{"formula": "Ti36Ni33Hf18Cu13 metallic glass", "xc": "ML-r²SCAN", "remark": "a learned potential made the glass; the modulus is about 15% above a fully relaxed glass's", "Young modulus [GPa]": 99}
{"formula": "Co72Ta16B12 metallic glass", "xc": "ML-r²SCAN", "remark": "a learned potential made the glass; the modulus is about 15% above a fully relaxed glass's", "Young modulus [GPa]": 177}
{"formula": "Fe75Sc9B16 metallic glass", "xc": "ML-r²SCAN", "remark": "a learned potential made the glass; the modulus is about 15% above a fully relaxed glass's", "Young modulus [GPa]": 141}
{"formula": "a-Hf0.94Ca0.06O1.27N0.446", "xc": "ML-r²SCAN+rVV10", "remark": "a learned potential made the glass", "Young modulus [GPa]": 154}
{"formula": "a-Si0.63Na0.37O0.946N0.332", "xc": "ML-r²SCAN+rVV10", "remark": "a learned potential made the glass", "Young modulus [GPa]": 75}
{"formula": "a-Si89C11 (at.%, 2.411 g/cm3)", "xc": "ML-r²SCAN+rVV10", "remark": "a learned potential made the glass", "Young modulus [GPa]": 131}
{"formula": "a-Si0.93Mg0.07O1.551N0.253", "xc": "ML-r²SCAN+rVV10", "remark": "a learned potential made the glass", "Young modulus [GPa]": 90}
{"formula": "amorphous In–Ge–B–O (17.7 at.% In, 11.3 at.% Ge, 8.7 at.% B and 62.3 at.% O)", "xc": "ML-r²SCAN+rVV10", "remark": "a learned potential made the glass", "Young modulus [GPa]": 85}
{"formula": "a-(ZrO2)0.791(Al2O3)0.099(TeO2)0.11", "xc": "ML-r²SCAN+rVV10", "remark": "a learned potential made the glass", "Young modulus [GPa]": 127}
{"formula": "a-Ag20Al20Te50S10 (at.%)", "xc": "ML-r²SCAN+rVV10", "remark": "a learned potential made the glass", "Young modulus [GPa]": 34.1}
{"formula": "a-Ga39C17N44 (2.745 g/cm3)", "xc": "ML-r²SCAN+rVV10", "remark": "a learned potential made the glass", "Young modulus [GPa]": 229}
{"formula": "amorphous Ge40Ga22S38", "xc": "ML-r²SCAN+rVV10", "remark": "a learned potential made the glass", "Young modulus [GPa]": 63}